a-Si<sub>7</sub>B<sub>75</sub>N<sub>18</sub> (at.%, mass density 2.803 g cm⁻³)
functional: ML-r²SCAN+rVV10
remark: a learned potential made the glass
formation energy: -0.10 eV/atom

orthorhombic La2 O5 Sb1(105) surface in No. 62, from the bulk band edges
functional: ML-HSE06 hybrid DFT
ionization energy: 4.95 eV